These notes report only estimates from a machine-learned model of what the named methods would give, not calculations or measurements. Some random noise has been added.

The entry for Ba(110) bonded to B-terminated VB2(0001) with 6.0 atoms of N per square nanometre in between (remark: not checked against measurements) records the surrogate r2SCAN meta-GGA relaxed film-substrate work of separation as 1.6 J m-2.
If surrogate r2SCAN meta-GGA is used for Sb(0001) on Ta-terminated Ta2N(10-11) with N at a coverage of 2.11 ML between them (remark: not checked against measurements), the resulting interfacial work of separation is about 0.1 J m-2.
What does surrogate r2SCAN+rVV10 give for the work of separation (relaxed separated slabs minus the joined interface, per unit area, with the impurity on its preferred side) of Nb(110) on BaO-terminated BaTiO3(001) with N at 9.5 atoms per nm² trapped beneath the film (remark: this method failed a lab check: a work of adhesion's change between two substrates)? 1.23 J m-2.
For Ta(110) deposited over 2.6e14 B atoms per square centimetre on Al-terminated Ti2AlN(0001) (remark: not checked against measurements), the surrogate r2SCAN meta-GGA interfacial work of separation (both surfaces relaxed, impurity retained by the one that binds it more strongly) is 3.8 J m-2.
With the surrogate r2SCAN+rVV10 functional, the relaxed work of separation for Ta2C(0001) coated with Ir(111), with 1.7e14 S atoms per square centimetre at the boundary (remark: this method has passed no lab check, and failed one on pairs that react) works out to about 4.9 J m-2.
Within the surrogate r2SCAN+rVV10 approximation, the relaxed work of separation for the Cr(110)/α-cristobalite-structured SiO2(101) interface with Si at 4.1 atoms per nm² (remark: this method failed a lab check: a work of adhesion's change between two substrates) takes the value 0.3 J m-2.
The surrogate r2SCAN meta-GGA value of the work of separation for Au(111) bonded to WO3(001) with 1.2e15 H atoms per square centimetre in between (remark: not checked against measurements) is 0.0 J m-2.
With surrogate r2SCAN+rVV10, the relaxed work of adhesion for Ag(001) on TiN(001) with Cl impurities at 6.2e14 cm⁻² where the two meet (remark: this method has passed no lab check, and failed one on pairs that react) is 1.05 J m-2.
Surrogate r2SCAN+rVV10 puts the interfacial work of separation for an overlayer of Ir(111) on BaO-terminated BaSnO3(001) with a sheet density of 8.8e14 F atoms per cm² at the buried interface (remark: this method failed a lab check: a work of adhesion's change between two substrates) at 1.11 J m-2.
For the interface between In(101) and MoN(0001) containing Cl impurities at 1.1e15 cm⁻² (remark: not checked against measurements), surrogate r2SCAN meta-GGA gives the relaxed work of adhesion as 0.6 J m-2.
For reference, the surrogate r2SCAN+rVV10 separation energy per unit area (after relaxation, impurity kept on the side that minimizes the energy) for the In(101)-on-4H-structured SiC(11-20) interface carrying an amount of H equivalent to 1/2 ML (remark: this method failed its lab check) is about 1.16 J m-2.
The surrogate r2SCAN meta-GGA prediction for the work of separation of Ag(001) deposited over Cr at an areal density of 8.2 nm^-2 on CoSi2(111) (remark: not checked against measurements) is 2.1 J m-2.
Surrogate r2SCAN+rVV10 predicts the work of separation (relaxed separated slabs minus the joined interface, per unit area, with the impurity on its preferred side) for TiN(001) on VB(111) with N at 0.17 monolayer coverage between them (remark: this method has passed no lab check, and failed one on pairs that react) to be 1.3 J m-2.
Checked the surrogate r2SCAN+rVV10 film-substrate work of separation (including relaxation, with the impurity remaining on the surface where it is more stable) for the CuPd(110)/YVO4(100) interface after the addition of S at a coverage of 0.71 ML (remark: this method failed a lab check: a work of adhesion's change between two substrates) and got 0.48 J m-2.
For the TiAl(101)-on-TaB(111) interface carrying 0.79 ML of C (remark: not checked against measurements), the relaxed separation work expected from surrogate r2SCAN meta-GGA is about 3.81 J m-2.
Surrogate r2SCAN+rVV10 relaxed separation work for a layer of TiAl(101) on a substrate of Hf-terminated SrHfO3(101) with Cl at a coverage of 0.60 ML sandwiched between them (remark: this method failed a lab check: a work of adhesion's change between two substrates): about 0.50 J m-2.
Within surrogate r2SCAN meta-GGA, the relaxed work of separation (cost per unit area of detaching the film, with the impurity on the more favourable face) for an overlayer of Zn(0001) on Ta2C(01-12) with 4.4 H atoms per square nanometre at the buried interface (remark: not checked against measurements) comes to about 2.0 J m-2.
Note that the surrogate r2SCAN+rVV10 relaxed work of separation for an overlayer of Nb(110) on polar orthorhombic hafnia-structured ZrO2(100) with O at a coverage of 1/2 ML at the buried interface (remark: this method failed a lab check: a work of adhesion's change between two substrates) is about 2.0 J m-2.
